compound & space group & system & method & remark & result \\
\hline
Cu$_2$SrGeTe$_2$S$_2$ & C2 & - & ML-r2SCAN meta-GGA & - & ΔE$_f$ -0.72 eV per atom \\
a-Al$_2$O$_3$–Ru$_3$Ir interface, with 7 O/nm² at the interface & - & - & ML-r2SCAN meta-GGA & a learned potential made the glass; this method failed a lab check & effective work function of the metal on the dielectric 6.11 eV \\
Ga2Ni3Er & P-62m, hexagonal & - & ML-r2SCAN meta-GGA & - & K$_0$ 139 GPa \\
Ba6MgNi2W3O18 & I4/mmm & at 300 K & ML-r2SCAN meta-GGA & - & κ$_L$ (isotopically pure) 4.5 W/(m K) \\
Na$_2$TmAlO$_4$ & P$\bar{3}$m1 & oxygen monovacancy & ML-DD-RSH-CAM & further charges may be stable; 4f levels left out & (+1/0) level relative to the valence band maximum 5.29 eV \\
GeW$_2$N$_4$ & C2/m & - & ML-r2SCAN meta-GGA & - & estimated energy gap 0.00 eV \\
Ge$_2$As$_2$Te$_5$(0001) [P$\bar{3}$m1] on top of MoTe$_2$(0001) [P6$_3$/mmc] & - & - & ML-r²SCAN+rVV10 & this method failed a lab check & W$_{sep}$ 0.32 J/m^2 \\
Li$_8$S$_{69}$Si$_8$Te$_{15}$ glass & - & - & ML-r²SCAN+rVV10 & a learned potential made the glass & dens. 2.86 g/cm3 \\
Si$_{0.65}$Al$_{0.35}$O$_x$N$_y$ glass (N/(N+O) = 0.4) & - & - & ML-r2SCAN meta-GGA & a learned potential made the glass & DC dielectric constant 7.24 \\
KVO2F2 & P21 & F vacancy, in the growth that favours it most & ML-r²SCAN with HSE06 band edges & further charges may be stable & ΔH$_f$ (E$_F$ = E$_{VBM}$ + E$_g$/2) -0.38 eV \\
Sn$_{0.67}$In$_{0.13}$Si$_{0.13}$Ge$_{0.07}$O$_{1.935}$ glass & - & - & ML-r²SCAN+rVV10 & a learned potential made the glass & Young's modulus of elasticity 111 GPa \\
Cr3Sn8C2N & Pnma & - & ML-r2SCAN meta-GGA & - & shear modulus μ 36.6 GPa \\
CuPd(110) on VC(001) (rock salt structure) & - & - & ML-r²SCAN+rVV10 & this method failed a lab check & W$_{sep}$ 2.67 J/m^2 \\
CaTbSn$_2$Au$_3$ & P321 & - & ML-r2SCAN meta-GGA & 4f levels left out & estimated energy gap 0.00 eV \\
LaNa$_4$Cu$_8$ & Cmm2 & - & ML-r2SCAN meta-GGA & - & estimated energy gap 0.00 eV \\
Si$_{1-x}$Ge$_x$ (x = 0.21875)/In$_x$Al$_{1-x}$P (x = 0.875) heterojunction, strained to Si (001) & - & - & ML-HSE06 with spin–orbit coupling & this method failed a lab check & conduction band discontinuity ΔE$_c$ (positive if higher in In$_{0.875}$Al$_{0.125}$P) 0.18 eV \\
YZn3 on GaN(10-10) & - & - & ML-r2SCAN meta-GGA & - & interface energy E$_{int}$ 0.49 J/m^2 \\
carbon in palladium at 600 K & - & - & ML-r2SCAN meta-GGA & - & free energy of grain boundary segregation -0.25 eV \\
Ag2Ga2TeS3 & C2 & Ga vacancy, in the growth that favours it most & ML-r²SCAN with HSE06 band edges & further charges may be stable & ΔH$_f$ (E$_F$ = E$_{VBM}$ + E$_g$/2) 2.29 eV \\
glassy Al$_{17}$Co$_{61}$Mo$_{15}$P$_7$ & - & - & ML-r2SCAN meta-GGA & a learned potential made the glass & energy of formation -0.05 eV per atom \\
Ag$_2$GeSe$_2$Te & Cmc2$_1$ & - & ML-r²SCAN and r²SCAN+rVV10 & - & ε$_s$ 13.5 \\
Cs3Fe3CoO8 & P4/ncc & - & ML-r²SCAN+U & - & estimated energy gap 1.60 eV \\
Cu$_2$SnTe$_3$(010) [Imm2]/CaO(100) [Fm$\bar{3}$m] interface & - & - & ML-r²SCAN+rVV10 with HSE06 band edges & this method failed a lab check & Φ$_{Bn}$ 3.42 eV \\
Mg(0001) on TiSi(001) (FeB structure) & - & - & ML-r²SCAN+rVV10 & this method failed a lab check & W$_{sep}$ 1.70 J/m^2 \\
single-layer WS$_2$ covered by a-Si$_{0.9}$Hf$_{0.1}$O$_2$ & - & - & ML-r²SCAN with hybrid band edges & a learned potential made the glass; this method failed a lab check & conduction band discontinuity ΔE$_c$ (positive if higher in Si$_{0.9}$Hf$_{0.1}$O$_2$) 2.75 eV \\
single-layer SnSe$_2$ in contact with Ag(100) & - & - & ML-r²SCAN+rVV10 with HSE06 band edges & this method failed a lab check & Φ$_{Bn}$ 0.01 eV \\
Ta$_3$P & I$\bar{4}$ & - & ML-r2SCAN meta-GGA & - & Drude plasma energy ħΩ_p 1.72 eV \\
K$_2$Rb$_6$Y$_4$PuNp$_3$O$_{24}$ & Fm$\bar{3}$m & - & ML-r²SCAN+U and HSE06 & - & electronic dielectric constant 3.96 \\
Sc$_2$PoSe$_2$ & Immm & - & ML-r²SCAN+rVV10 & - & ΔE$_f$ -1.66 eV per atom \\
amorphous Lu74Ni26 oxide & - & - & ML-r²SCAN with HSE06's shift & a learned potential made the glass; this method failed a lab check & estimated Tauc gap 4.28 eV \\
InAlAs$_2$(110)/PtPb$_4$ interface & - & - & ML-r2SCAN meta-GGA & - & interface energy E$_{int}$ 0.60 J/m^2 \\
Mg$_2$PtAu(111) slab & P4/mmm & - & ML-r2SCAN meta-GGA & - & NH$_3$ adsorption energy (r2SCAN) -0.82 eV \\